Predictions of a model fitted to DFT for real and hypothetical materials:

When the (01-12) surface plane of Ga35N36V (P3m1, trigonal) is calculated with ML-DFT-r2SCAN, the ionization potential is 4.62 eV.

We ran ML-DFT-r2SCAN on Ga2O11Sn4 (P-1, triclinic) and found that its electronic permittivity by r2SCAN is 3.90.